# Machine-learning estimates for materials that may not exist

1. CaAl₂O₄ (P2₁, no. 4): ML-DFT (r2SCAN) (remark: without LO-TO splitting) highest-frequency Γ mode without LO–TO splitting 911 cm⁻¹
2. V₈O₃(PO₄)(P₂O₇)₇ (P1, no. 1): ML-DFT (r2SCAN) hole eff. mass 19 m₀
3. (102) Be₇ZnSn₈As₁₆ surface (I4̄, no. 82): ML-r²SCAN+rVV10 IP 5.2 eV
4. (111) TlCuPaTe₃ surface (Cmcm, no. 63): ML-r²SCAN+rVV10 surface energy σ 0.5 J/m2